Surrogate-model predictions

- P4/nmm InBi(001) on Im-3m V(110): estimated r²SCAN+rVV10 work of separation 1.96 J/m²
- Mo3Ge(110) covered by Pd3Sn(111): estimated r²SCAN+rVV10 work of separation 3.77 J/m²
- Os(0001) covered by TaC(100): estimated r²SCAN+rVV10 work of separation 3.57 J/m²
- YPt2(100) covered by Pt(100): estimated r²SCAN+rVV10 work of separation 4.27 J/m²
- P4/mmm MnIr(110) on Aem2 Bi2TeO5(100): estimated r²SCAN+rVV10 (remark: this method failed a lab check: work of separation) work of separation 1.72 J/m²
- R-3c TeO3(01-12) on Cmce KO(111): estimated r²SCAN+rVV10 work of separation 1.46 J/m²
- CaMg2N2(0001) covered by Ta2C(0001): estimated r²SCAN+rVV10 (remark: this method failed a lab check: work of separation) work of separation 1.32 J/m²
- KAs(001) covered by Pt3Si(110): estimated r²SCAN+rVV10 (remark: this method failed a lab check: work of separation) work of separation 0.94 J/m²
- Cmcm SrSn(001) on Pnma SrCaGe(001): estimated r²SCAN+rVV10 (remark: this method failed a lab check: work of separation) work of separation 0.88 J/m²
- Cmmm Nb5B6(010) on P6/mmm NbB2(0001): estimated r²SCAN+rVV10 work of separation 5.06 J/m²
- Pm-3m LaZn(110) on R-3m NaN3(01-12): estimated r²SCAN+rVV10 (remark: this method failed a lab check: work of separation) work of separation 0.82 J/m²
- CuGaSe2(103) covered by Ca3V2O8(11-2): estimated r²SCAN+rVV10 work of separation 0.85 J/m²
- TaSb2(001) covered by TiC(100): estimated r²SCAN+rVV10 work of separation 2.48 J/m²
- ThNi2(0001) covered by CoGe(110): estimated r²SCAN+rVV10 work of separation 3.89 J/m²
- ZrSiS(001) covered by Nb3S4(10-10): estimated r²SCAN+rVV10 work of separation 1.11 J/m²
- monazite-structured LaPO4(001)–Au(111) interface: estimated r²SCAN+rVV10 (remark: this method failed a lab check: a work of adhesion's change between two substrates) work of separation 0.57 J/m²
- Fm-3m HfB12(100) on Pm-3m YAg(100): estimated r²SCAN+rVV10 work of separation 4.17 J/m²
- MgI2(0001) covered by NbPd3(101): estimated r²SCAN+rVV10 (remark: this method failed a lab check: work of separation) work of separation 0.67 J/m²
- rock salt-structured KCl(110)–Sb(0001) interface: estimated r²SCAN+rVV10 (remark: this method failed a lab check: a work of adhesion's change between two substrates) work of separation 0.21 J/m²
- Ta5B6(010) covered by Cu(110): estimated r²SCAN+rVV10 work of separation 4.36 J/m²
- P6/mmm HfB2(10-11) on P4/mmm NbRu(101): estimated r²SCAN+rVV10 work of separation 5.22 J/m²
- TiP2S6(100) covered by GaP(100): estimated r²SCAN+rVV10 work of separation 0.31 J/m²
- Pm-3m HfRu(111) on I4/mmm Sr2ZnN2(001): estimated r²SCAN+rVV10 (remark: this method failed a lab check: work of separation) work of separation 2.21 J/m²
- Pm-3m Ni3Si(110) on P-3m1 SnSe2(0001): estimated r²SCAN+rVV10 (remark: this method failed a lab check: work of separation) work of separation 2.65 J/m²